Surrogate-model predictions for materials that may not exist (not calculations):

Calculations on monolayer MoSSe (Se side down) contacted by PdBi$_2$ with ML-r2SCAN+rVV10 yield a unrelaxed work of separation of 0.35 J/m². Calculations on monolayer platinum disulfide contacted by niobium diselenide with ML-r2SCAN+rVV10 yield a unrelaxed work of separation of 0.31 J/m². With ML-r2SCAN+rVV10, we obtain for monolayer WSi$_2$N$_4$ contacted by titanium carbide (100) a unrelaxed work of separation of 0.40 J/m². Calculations on monolayer lead iodide contacted by niobium carbide (100) with ML-r2SCAN+rVV10 yield a unrelaxed work of separation of 0.35 J/m². Calculations on monolayer MoSSe (S side down) contacted by PdBi$_2$ with ML-r2SCAN+rVV10 yield a unrelaxed work of separation of 0.40 J/m². Calculations on monolayer tin disulfide contacted by chromium(100) with ML-r2SCAN+rVV10 yield a unrelaxed work of separation of 8.19 J/m². With ML-r2SCAN+rVV10, we obtain for monolayer α-In$_2$Se$_3$ (octahedral indium down) contacted by copper(110) a unrelaxed work of separation of 1.42 J/m². With ML-r2SCAN+rVV10, we obtain for monolayer SnSe2 on PdBi2 a unrelaxed work of separation of 0.54 J/m². Calculations on monolayer zirconium diselenide contacted by vanadium nitride (100) with ML-r2SCAN+rVV10 yield a unrelaxed work of separation of 0.73 J/m². Calculations on monolayer WSSe (Se side down) contacted by HfSiS with ML-r2SCAN+rVV10 yield a unrelaxed work of separation of 0.30 J/m². Calculations on monolayer SnS2 on Cu(111) with ML-r2SCAN+rVV10 yield a unrelaxed work of separation of 1.96 J/m². With ML-r2SCAN+rVV10, we obtain for monolayer WSSe (Se side down) contacted by Cu$_3$Au(111) a unrelaxed work of separation of 0.65 J/m². Calculations on monolayer bismuth telluride contacted by titanium(0001) with ML-r2SCAN+rVV10 yield a unrelaxed work of separation of 3.75 J/m². With ML-r2SCAN+rVV10, we obtain for monolayer zirconium disulfide contacted by niobium disulfide a unrelaxed work of separation of 0.26 J/m². With ML-r2SCAN+rVV10, we obtain for monolayer molybdenum diselenide contacted by cobalt disilicide (110) a unrelaxed work of separation of 0.66 J/m². With ML-r2SCAN+rVV10, we obtain for monolayer MoSi2N4 on ZrTe2 a unrelaxed work of separation of 0.28 J/m². With ML-r2SCAN+rVV10, we obtain for monolayer bismuth oxyiodide contacted by graphite a unrelaxed work of separation of 0.26 J/m². With ML-r2SCAN+rVV10, we obtain for monolayer tin diselenide contacted by nickel monoaluminide (110) a unrelaxed work of separation of 4.49 J/m². Calculations on monolayer indium monoselenide contacted by titanium carbide (100) with ML-r2SCAN+rVV10 yield a unrelaxed work of separation of 0.36 J/m². With ML-r2SCAN+rVV10, we obtain for monolayer phosphorene on RuO2(110) a unrelaxed work of separation of 2.14 J/m². Calculations on monolayer h-BN contacted by zirconium silicon telluride with ML-r2SCAN+rVV10 yield a unrelaxed work of separation of 0.25 J/m². Calculations on monolayer gallium telluride contacted by titanium nitride (100) with ML-r2SCAN+rVV10 yield a unrelaxed work of separation of 0.53 J/m². With ML-r2SCAN+rVV10, we obtain for monolayer MoSi$_2$N$_4$ contacted by rhodium(110) a unrelaxed work of separation of 0.82 J/m². With ML-r2SCAN+rVV10, we obtain for monolayer BiOBr on AuIn2(111) a unrelaxed work of separation of 0.28 J/m². With ML-r2SCAN+rVV10, we obtain for monolayer SnO on Ti3C2Cl2 a unrelaxed work of separation of 0.19 J/m². With ML-r2SCAN+rVV10, we obtain for monolayer α-In$_2$Se$_3$ (tetrahedral indium down) contacted by osmium(0001) a unrelaxed work of separation of 2.60 J/m². With ML-r2SCAN+rVV10, we obtain for monolayer tungsten disulfide contacted by cobalt disilicide (110) a unrelaxed work of separation of 0.45 J/m². Calculations on monolayer WSSe (Se side down) on In(101) with ML-r2SCAN+rVV10 yield a unrelaxed work of separation of 0.40 J/m². With ML-r2SCAN+rVV10, we obtain for monolayer bismuth oxybromide contacted by CuZn(110) a unrelaxed work of separation of 0.31 J/m². With ML-r2SCAN+rVV10, we obtain for monolayer SnSe2 on Ir(111) a unrelaxed work of separation of 2.80 J/m². With ML-r2SCAN+rVV10, we obtain for monolayer zirconium trisulfide contacted by copper(100) a unrelaxed work of separation of 2.07 J/m².